Neural-network predictions

Compound  Symmetry  Functional  Minimum unscreened ħω_p over polarizations [eV]
yttrium rhodium antimonide (YRh3Sb)  I4mm  ML-DFT-r2SCAN  2.80
magnesium bismuth indium selenide (Mg3Bi3InSe8)  R-3m  ML-r2SCAN+rVV10  1.27
calcium nickel phosphide (Ca2Ni12P7)  P-6  ML-DFT-r2SCAN  1.79
Sr3La3Ge8Ir2Rh2  C2/m  ML-DFT-r2SCAN  1.75
ScRhPtZn intermetallic  Pmmm  ML-DFT-r2SCAN  3.20
La6Sb2PSe3  C2/m  ML-r2SCAN+rVV10  2.97
Mg5Zr4As12Pd49  Pnma  ML-DFT-r2SCAN  1.76
Y2SbP  P63/mmc  ML-DFT-r2SCAN  1.80